Learned estimates of DFT results for known or invented materials:

Task: estimate the ML-HSE06 with spin–orbit coupling result for the CdTe/CdTe heterojunction, (001) orientation, at the in-plane lattice constant of CdTe (remark: this method failed a lab check).
Answer: electron barrier from the first layer into the second 0.0 eV

Task: estimate the ML-HSE06 with spin–orbit coupling result for the Ga0.625In0.375As/Ga0.8125Al0.1875As heterojunction, (001) orientation, at the in-plane lattice constant of GaAs (remark: this method failed a lab check).
Answer: electron barrier from the first layer into the second 0.5 eV

Q: What does ML-HSE06 with spin–orbit coupling give for GaSb/InAs0.1875P0.8125 on InP(110) (remark: this method failed a lab check)?
A: The electron barrier from the first layer into the second is -0.4 eV.

Task: estimate the ML-HSE06 with spin–orbit coupling result for the In0.1875Ga0.8125As0.375Sb0.625/CdSe heterojunction, (001) orientation, at the in-plane lattice constant of GaSb (remark: this method failed a lab check).
Answer: electron barrier from the first layer into the second -0.2 eV